These calculated values have been blurred a little, so none is exact.

Entry for PtSi on Si(110), with segregated B (remark: this method failed its lab check): approximate r2SCAN with HSE06 band edges hole barrier = about -0.3 eV.
For reference, the approximate r2SCAN+rVV10 with HSE06 band edges electron barrier from the lower sheet into the upper for HfNBr on GaS is about -0.8 eV.
For the binding energy (positive if they attract) (Ca_Hf(-2) + Lu_Hf(-1) → Ca_Hf–Lu_Hf(-3)) for the calcium–lutetium complex (Ca_Hf–Lu_Hf) in monoclinic HfO₂ (P2₁/c), the approximate DFT (r2SCAN) value is about -0.6 eV.
Question: For crystalline HfN on top of a-ZrO₂, with 7 O/nm² at the interface (remark: a learned potential made the glass), what is the unrelaxed work of separation in approximate DFT (r2SCAN)? Answer: about 5.91 J/m².
